Read every value below as a machine-learned estimate of what the stated method would give, not as a calculation or measurement. Some random noise has been added.

Modelling CuAu(101) in contact with TiSi(210) (FeB structure) across an interface containing 6.2e14 P atoms per square centimetre (remark: not checked against measurements) with ML-estimated r2SCAN, one finds that the relaxed separation energy per unit area is 1.08 J/m2.
Estimated interfacial work of separation for SrMoO4(112) (scheelite structure) covered first with S at a coverage of 0.38 ML and then with Pt(001) (remark: not checked against measurements) (ML-estimated r2SCAN): 0.2 J/m2.
The interfacial work of separation that ML-estimated r2SCAN assigns to TiN(001) in contact with fluorite-type NiSi2(110) across an interface containing an amount of H equivalent to 0.61 ML (remark: not checked against measurements) is about 0.13 J/m².
With exchange and correlation described by ML-estimated r2SCAN+rVV10, the interfacial work of separation for Ag(001) in contact with TeO2(101) (paratellurite structure) across an interface containing Si at 3.5 atoms per nm² (remark: this method failed a lab check: a work of adhesion's change between two substrates) is 0.62 J/m2.
The relaxed work of adhesion for Bi(0001) on Mo-ended SrMoO3(001) (cubic perovskite structure) with an amount of Cl equivalent to 1.17 ML between them (remark: not checked against measurements), according to ML-estimated r2SCAN, is about 0.3 J/m².
The ML-estimated r2SCAN functional places the work of separation (relaxed separated slabs minus the joined interface, per unit area, with the impurity on its preferred side) for Ta(110) in contact with HfO2(001) (baddeleyite structure) across an interface containing O at a coverage of 0.55 ML (remark: not checked against measurements) at 1.7 J/m².
Note that the ML-estimated r2SCAN relaxed separation work (lower of the values for leaving the impurity on the film or on the substrate) for CuZn(110) in contact with La2O3(0001) (A-type sesquioxide structure) across an interface containing a sheet density of 6.4e14 Si atoms per cm² (remark: not checked against measurements) is 1.0 J/m².
